Formula  Theory  Remark  Result
β-In<sub>0.5</sub>Ga<sub>1.5</sub>O<sub>3</sub>–β-Al<sub>0.5</sub>In<sub>0.25</sub>Ga<sub>1.25</sub>O<sub>3</sub> heterointerface, strained to β-Ga<sub>2</sub>O<sub>3</sub> (001)  an ML model of a dielectric-dependent hybrid with spin–orbit coupling  this method failed a lab check  valence band discontinuity ΔE<sub>v</sub> (positive if higher in β-In<sub>0.5</sub>Ga<sub>1.5</sub>O<sub>3</sub>) 0.1 eV
KSbO<sub>3</sub>–CaSn<sub>0.25</sub>Ti<sub>0.75</sub>O<sub>3</sub> heterointerface, strained to PbTi<sub>0.5</sub>Ge<sub>0.5</sub>O<sub>3</sub> (001)  an ML model of a dielectric-dependent hybrid with spin–orbit coupling  this method failed a lab check  valence band discontinuity ΔE<sub>v</sub> (positive if higher in KSbO<sub>3</sub>) -0.4 eV
β-AlIn<sub>0.25</sub>Ga<sub>0.75</sub>O<sub>3</sub>–β-Ga<sub>2</sub>O<sub>3</sub> heterointerface, strained to β-Al<sub>1.25</sub>In<sub>0.5</sub>Ga<sub>0.25</sub>O<sub>3</sub> (001)  an ML model of a dielectric-dependent hybrid with spin–orbit coupling  this method failed a lab check  valence band discontinuity ΔE<sub>v</sub> (positive if higher in β-AlIn<sub>0.25</sub>Ga<sub>0.75</sub>O<sub>3</sub>) -0.1 eV
SrSnO<sub>3</sub>–K<sub>0.5</sub>Na<sub>0.5</sub>Ta<sub>0.5</sub>Sb<sub>0.5</sub>O<sub>3</sub> heterointerface, strained to YInO<sub>3</sub> (001)  an ML model of a dielectric-dependent hybrid with spin–orbit coupling  this method failed a lab check  valence band discontinuity ΔE<sub>v</sub> (positive if higher in SrSnO<sub>3</sub>) -0.2 eV
LaAl<sub>0.5</sub>Lu<sub>0.5</sub>O<sub>3</sub>–BiInO<sub>3</sub> heterointerface, strained to LaScO<sub>3</sub> (001)  an ML model of a dielectric-dependent hybrid with spin–orbit coupling  this method failed a lab check  valence band discontinuity ΔE<sub>v</sub> (positive if higher in LaAl<sub>0.5</sub>Lu<sub>0.5</sub>O<sub>3</sub>) -0.7 eV
β-Al<sub>1.25</sub>In<sub>0.5</sub>Ga<sub>0.25</sub>O<sub>3</sub>–β-In<sub>0.25</sub>Ga<sub>1.75</sub>O<sub>3</sub> heterointerface, strained to β-Al<sub>0.5</sub>Ga<sub>1.5</sub>O<sub>3</sub> (001)  an ML model of a dielectric-dependent hybrid with spin–orbit coupling  this method failed a lab check  valence band discontinuity ΔE<sub>v</sub> (positive if higher in β-Al<sub>1.25</sub>In<sub>0.5</sub>Ga<sub>0.25</sub>O<sub>3</sub>) -0.1 eV
Sr<sub>0.5</sub>Ca<sub>0.5</sub>HfO<sub>3</sub>–LaSc<sub>0.75</sub>Lu<sub>0.25</sub>O<sub>3</sub> heterointerface, strained to PbSn<sub>0.75</sub>Ti<sub>0.25</sub>O<sub>3</sub> (001)  an ML model of a dielectric-dependent hybrid with spin–orbit coupling  this method failed a lab check  valence band discontinuity ΔE<sub>v</sub> (positive if higher in Sr<sub>0.5</sub>Ca<sub>0.5</sub>HfO<sub>3</sub>) -0.7 eV
SrTiO<sub>3</sub>–AgNbO<sub>3</sub> heterointerface, strained to KTaO<sub>3</sub> (001)  an ML model of a dielectric-dependent hybrid with spin–orbit coupling  this method failed a lab check  valence band discontinuity ΔE<sub>v</sub> (positive if higher in SrTiO<sub>3</sub>) -0.5 eV
β-Lu<sub>2</sub>O<sub>3</sub>–β-Al<sub>1.25</sub>In<sub>0.5</sub>Ga<sub>0.25</sub>O<sub>3</sub> heterointerface, strained to β-Ga<sub>2</sub>O<sub>3</sub> (001)  an ML model of a dielectric-dependent hybrid with spin–orbit coupling  this method failed a lab check  valence band discontinuity ΔE<sub>v</sub> (positive if higher in β-Lu<sub>2</sub>O<sub>3</sub>) 0.7 eV
β-Al<sub>1.25</sub>In<sub>0.25</sub>Ga<sub>0.5</sub>O<sub>3</sub>–β-Al<sub>0.5</sub>In<sub>0.25</sub>Ga<sub>1.25</sub>O<sub>3</sub> heterointerface, strained to β-Ga<sub>2</sub>O<sub>3</sub> (010)  an ML model of a dielectric-dependent hybrid with spin–orbit coupling  this method failed a lab check  valence band discontinuity ΔE<sub>v</sub> (positive if higher in β-Al<sub>1.25</sub>In<sub>0.25</sub>Ga<sub>0.5</sub>O<sub>3</sub>) -0.2 eV
La<sub>0.5</sub>Y<sub>0.5</sub>ScO<sub>3</sub>–Ba<sub>0.5</sub>Pb<sub>0.5</sub>Hf<sub>0.25</sub>Sn<sub>0.75</sub>O<sub>3</sub> heterointerface, strained to LaAl<sub>0.25</sub>Sc<sub>0.75</sub>O<sub>3</sub> (001)  an ML model of a dielectric-dependent hybrid with spin–orbit coupling  this method failed a lab check  valence band discontinuity ΔE<sub>v</sub> (positive if higher in La<sub>0.5</sub>Y<sub>0.5</sub>ScO<sub>3</sub>) -0.1 eV
BaTiO<sub>3</sub>–Ba<sub>0.5</sub>Pb<sub>0.5</sub>SnO<sub>3</sub> heterointerface, strained to Ba<sub>0.5</sub>Sr<sub>0.5</sub>TiO<sub>3</sub> (001)  an ML model of a dielectric-dependent hybrid with spin–orbit coupling  this method failed a lab check  valence band discontinuity ΔE<sub>v</sub> (positive if higher in BaTiO<sub>3</sub>) 0.2 eV
β-In<sub>0.25</sub>Ga<sub>1.75</sub>O<sub>3</sub>–β-In<sub>0.5</sub>Ga<sub>1.5</sub>O<sub>3</sub> heterointerface, strained to β-Ga<sub>2</sub>O<sub>3</sub> (010)  an ML model of a dielectric-dependent hybrid with spin–orbit coupling  this method failed a lab check  valence band discontinuity ΔE<sub>v</sub> (positive if higher in β-In<sub>0.25</sub>Ga<sub>1.75</sub>O<sub>3</sub>) -0.1 eV
PbSn<sub>0.5</sub>Ti<sub>0.5</sub>O<sub>3</sub>–KNbO<sub>3</sub> heterointerface, strained to CaZrO<sub>3</sub> (001)  an ML model of a dielectric-dependent hybrid with spin–orbit coupling  this method failed a lab check  valence band discontinuity ΔE<sub>v</sub> (positive if higher in PbSn<sub>0.5</sub>Ti<sub>0.5</sub>O<sub>3</sub>) 0.6 eV
β-Ga2O3/β-Al0.25Ga1.75O3 on β-Al0.25In0.25Ga1.5O3(010)  an ML model of a dielectric-dependent hybrid with spin–orbit coupling  this method failed a lab check  valence band discontinuity ΔE<sub>v</sub> (positive if higher in β-Ga<sub>2</sub>O<sub>3</sub>) 0.0 eV
LaScO3/PbHf0.5Ti0.5O3 on BaTiO3(001)  an ML model of a dielectric-dependent hybrid with spin–orbit coupling  this method failed a lab check  valence band discontinuity ΔE<sub>v</sub> (positive if higher in LaScO<sub>3</sub>) -1.0 eV
β-Al<sub>1.5</sub>In<sub>0.5</sub>O<sub>3</sub>–β-Al<sub>1.25</sub>Ga<sub>0.75</sub>O<sub>3</sub> heterointerface, strained to β-Al<sub>0.5</sub>Ga<sub>1.5</sub>O<sub>3</sub> (−201)  an ML model of a dielectric-dependent hybrid with spin–orbit coupling  this method failed a lab check  valence band discontinuity ΔE<sub>v</sub> (positive if higher in β-Al<sub>1.5</sub>In<sub>0.5</sub>O<sub>3</sub>) 0.3 eV
BaZr<sub>0.75</sub>Ti<sub>0.25</sub>O<sub>3</sub>–LaGa<sub>0.5</sub>Y<sub>0.5</sub>O<sub>3</sub> heterointerface, strained to BaZr<sub>0.5</sub>Sn<sub>0.5</sub>O<sub>3</sub> (001)  an ML model of a dielectric-dependent hybrid with spin–orbit coupling  this method failed a lab check  valence band discontinuity ΔE<sub>v</sub> (positive if higher in BaZr<sub>0.75</sub>Ti<sub>0.25</sub>O<sub>3</sub>) -0.1 eV
β-Al<sub>1.5</sub>In<sub>0.5</sub>O<sub>3</sub>–β-Al<sub>0.75</sub>In<sub>0.5</sub>Ga<sub>0.75</sub>O<sub>3</sub> heterointerface, strained to β-Al<sub>1.25</sub>Ga<sub>0.75</sub>O<sub>3</sub> (−201)  an ML model of a dielectric-dependent hybrid with spin–orbit coupling  this method failed a lab check  valence band discontinuity ΔE<sub>v</sub> (positive if higher in β-Al<sub>1.5</sub>In<sub>0.5</sub>O<sub>3</sub>) -0.3 eV
LaGa<sub>0.75</sub>Sc<sub>0.25</sub>O<sub>3</sub>–AgNbO<sub>3</sub> heterointerface, strained to BaSnO<sub>3</sub> (001)  an ML model of a dielectric-dependent hybrid with spin–orbit coupling  this method failed a lab check  valence band discontinuity ΔE<sub>v</sub> (positive if higher in LaGa<sub>0.75</sub>Sc<sub>0.25</sub>O<sub>3</sub>) -0.7 eV
BaZr<sub>0.75</sub>Ti<sub>0.25</sub>O<sub>3</sub>–SrZr<sub>0.25</sub>Sn<sub>0.75</sub>O<sub>3</sub> heterointerface, strained to BaSnO<sub>3</sub> (001)  an ML model of a dielectric-dependent hybrid with spin–orbit coupling  this method failed a lab check  valence band discontinuity ΔE<sub>v</sub> (positive if higher in BaZr<sub>0.75</sub>Ti<sub>0.25</sub>O<sub>3</sub>) 0.4 eV
β-In<sub>0.5</sub>Ga<sub>1.5</sub>O<sub>3</sub>–β-Al<sub>0.5</sub>In<sub>0.5</sub>GaO<sub>3</sub> heterointerface, strained to β-Al<sub>0.25</sub>In<sub>0.25</sub>Ga<sub>1.5</sub>O<sub>3</sub> (−201)  an ML model of a dielectric-dependent hybrid with spin–orbit coupling  this method failed a lab check  valence band discontinuity ΔE<sub>v</sub> (positive if higher in β-In<sub>0.5</sub>Ga<sub>1.5</sub>O<sub>3</sub>) -0.1 eV
β-Al<sub>0.75</sub>Ga<sub>1.25</sub>O<sub>3</sub>–β-Al<sub>1.25</sub>In<sub>0.5</sub>Ga<sub>0.25</sub>O<sub>3</sub> heterointerface, strained to β-Al<sub>0.75</sub>In<sub>0.5</sub>Ga<sub>0.75</sub>O<sub>3</sub> (010)  an ML model of a dielectric-dependent hybrid with spin–orbit coupling  this method failed a lab check  valence band discontinuity ΔE<sub>v</sub> (positive if higher in β-Al<sub>0.75</sub>Ga<sub>1.25</sub>O<sub>3</sub>) 0.2 eV
Ba<sub>0.5</sub>Pb<sub>0.5</sub>SnO<sub>3</sub>–KNbO<sub>3</sub> heterointerface, strained to LaLuO<sub>3</sub> (001)  an ML model of a dielectric-dependent hybrid with spin–orbit coupling  this method failed a lab check  valence band discontinuity ΔE<sub>v</sub> (positive if higher in Ba<sub>0.5</sub>Pb<sub>0.5</sub>SnO<sub>3</sub>) -0.2 eV